## CaMg2Au9 (R-3m)
ML-r2SCAN results
Young's modulus: 62 GPa

## K7Mg8RhO17 (R3)
ML-r²SCAN+U results
Young's modulus: 121 GPa

## YPtGa5 (No. 123)
ML-r2SCAN results
Young's modulus: 111 GPa

## RaNb2S6 (No. 12)
ML-r²SCAN+rVV10 results
Young's modulus: 42 GPa